# Properties predicted by machine learning for materials that may not exist (not first-principles results)

orthorhombic AgSbFe2F8 in Amm2
functional: ML-r²SCAN
remark: without LO-TO splitting
highest zone-center phonon: 498 cm⁻¹

Ba3Al8Ge2Cl4O17 in C2/m
functional: ML-HSE
predicted band gap: 5.89 eV